Neural-network predictions for materials that may not exist (not calculations):

We ran ML-DFT-r2SCAN on In₂BaF₈ (space group C2/m) (evaluated at temperature T = 300 K) and found that its upper cut-off frequency enclosing 90% of the integrated spectral thermal conductivity κ(ω) is 197 cm⁻¹. We ran ML-r2SCAN+rVV10 on SnSr₂Se₄ (space group Ama2) (evaluated at temperature T = 300 K) and found that its upper cut-off frequency enclosing 90% of the integrated spectral thermal conductivity κ(ω) is 116 cm⁻¹. When SrGe₂Sc₂O₈ (space group Pnma) (evaluated at temperature T = 300 K) is calculated with ML-DFT-r2SCAN, the upper cut-off frequency enclosing 90% of the integrated spectral thermal conductivity κ(ω) is 193 cm⁻¹. When ScCaO₂Cl (space group C2/m) (evaluated at temperature T = 300 K) is calculated with ML-r2SCAN+U, the upper cut-off frequency enclosing 90% of the integrated spectral thermal conductivity κ(ω) is 323 cm⁻¹. When Nb₂TaSc₂Sb₃O₁₅ (space group P-1) (evaluated at temperature T = 300 K) is calculated with ML-DFT-r2SCAN, the upper cut-off frequency enclosing 90% of the integrated spectral thermal conductivity κ(ω) is 268 cm⁻¹. We ran ML-DFT-r2SCAN on Na₂K₄TeO₆ (space group P2₁/c) (evaluated at temperature T = 300 K) and found that its upper cut-off frequency enclosing 90% of the integrated spectral thermal conductivity κ(ω) is 248 cm⁻¹. We ran ML-DFT-r2SCAN on InV₃MgO₁₀ (space group Pnc2) (evaluated at temperature T = 300 K) and found that its upper cut-off frequency enclosing 90% of the integrated spectral thermal conductivity κ(ω) is 278 cm⁻¹. We ran ML-r2SCAN+rVV10 on YbCsS₂ (space group R-3m) (evaluated at temperature T = 300 K) and found that its upper cut-off frequency enclosing 90% of the integrated spectral thermal conductivity κ(ω) is 94 cm⁻¹. We ran ML-DFT-r2SCAN on NaGaH₄ (sodium tetrahydrogallate) (space group I4₁/amd) (evaluated at temperature T = 300 K) and found that its upper cut-off frequency enclosing 90% of the integrated spectral thermal conductivity κ(ω) is 128 cm⁻¹. We ran ML-DFT-r2SCAN on monoclinic soda ash (evaluated at temperature T = 300 K) and found that its upper cut-off frequency enclosing 90% of the integrated spectral thermal conductivity κ(ω) is 214 cm⁻¹. When Zn2GaPH4 (space group I-4) (at 300 K) is calculated with ML-DFT-r2SCAN, the upper cut-off frequency enclosing 90% of the integrated spectral thermal conductivity κ(ω) is 73.6 cm⁻¹. When KHoSe2 (space group R-3m) (at 300 K) is calculated with ML-r2SCAN+rVV10, the upper cut-off frequency enclosing 90% of the integrated spectral thermal conductivity κ(ω) is 113 cm⁻¹.